compound; space group; case; method; defect formation enthalpy ΔHf [eV]
HgAu2Br2F6; P21/c; neutral point defect v_Au, Au-rich conditions; ML-DFT (r2SCAN); 3.22
KMnAsO4; C2/c; neutral point defect v_Mn, Mn-rich conditions; ML-DFT (r2SCAN); 4.49
La2TbAu2As4; Cm; neutral point defect v_Tb, Tb-rich conditions; ML-DFT (r2SCAN); 6.20
Li7BeGeTe5As; P21; neutral point defect v_Te, Te-rich conditions; ML-r²SCAN+rVV10; 1.72